compound, space group, functional, remark, highest zone-center phonon frequency [cm⁻¹]
Ca3MgIr2Ru2O12, I41/a, ML-DFT (r2SCAN), without LO-TO splitting, 706
CsNa5(PO4)2, P2/m, ML-DFT (r2SCAN), without LO-TO splitting, 1107
Sc5Y3O12, C2, ML-DFT (r2SCAN), without LO-TO splitting, 643
cubic ZnRhLi2, F-43m, ML-DFT (r2SCAN), without LO-TO splitting, 420
monoclinic SnPoSe4, P2/m, ML-r²SCAN+rVV10, without LO-TO splitting, 228
monoclinic Fe3Pa2Ca6SbO18, C2/m, ML-r²SCAN+U, without LO-TO splitting, 767
monoclinic ZnB2F8, C2/c, ML-r²SCAN+U+rVV10, without LO-TO splitting, 1257
orthorhombic GaYSr2S5, Cmc2_1, ML-DFT (r2SCAN), without LO-TO splitting, 391
rhombohedral MnPt, R-3m, ML-DFT (r2SCAN), without LO-TO splitting, 225
rhombohedral AlGeSe3, R-3, ML-r²SCAN+rVV10, without LO-TO splitting, 360
cubic TbBa2SbO6, Fm-3m, ML-DFT (r2SCAN), without LO-TO splitting, 773
SnV6O12, P-1, ML-r²SCAN+U, without LO-TO splitting, 716
monoclinic NbTa3Al4K8O20, P2_1/m, ML-DFT (r2SCAN), without LO-TO splitting, 966
tetragonal FeCdSr2O3S, P4/nmm, ML-DFT (r2SCAN), without LO-TO splitting, 593
orthorhombic PbHfO4, Pmc2_1, ML-PBE0, without LO-TO splitting, 711
orthorhombic Fe4Sr4S11, Cmmm, ML-r²SCAN+U, without LO-TO splitting, 406
monoclinic RhScLa2O6, P2_1/c, ML-DFT (r2SCAN), without LO-TO splitting, 675
TlPdPS4, I4/mcm, ML-r²SCAN+rVV10, without LO-TO splitting, 583
rhombohedral ZnSiIrO6, R-3, ML-DFT (r2SCAN), without LO-TO splitting, 797
tetragonal Fe2Nb2TiPr3O14, P4/mmm, ML-r²SCAN+U, without LO-TO splitting, 805
rhombohedral Sb2MnTe4, R-3m, ML-r²SCAN+rVV10, without LO-TO splitting, 174
cubic Ga5Sc3O12, Ia-3d, ML-DFT (r2SCAN), without LO-TO splitting, 780
NaAs, P212121, ML-r²SCAN+rVV10, without LO-TO splitting, 241
Ba2Ti3O8, C2/m, ML-PBEsol+U, without LO-TO splitting, 676
monoclinic Cr5FrS8, C2/m, ML-DFT (r2SCAN), without LO-TO splitting, 377
cubic Cr4CoZnO8, F-43m, ML-r²SCAN+U, without LO-TO splitting, 680
trigonal Sn4KCs3P4, P3, ML-r²SCAN+rVV10, without LO-TO splitting, 329
ThBiSb, P4/nmm, ML-DFT (r2SCAN), without LO-TO splitting, 143
rhombohedral CdSrSbBr, R-3m, ML-r²SCAN+rVV10, without LO-TO splitting, 158
Ti2GeO5, C2/c, ML-r²SCAN+U, without LO-TO splitting, 821
tetragonal Ba2Hf3, P4/mbm, ML-DFT (r2SCAN), without LO-TO splitting, 164
rhombohedral Ga4CdCaTe7Se, R3m, ML-r²SCAN+rVV10, without LO-TO splitting, 267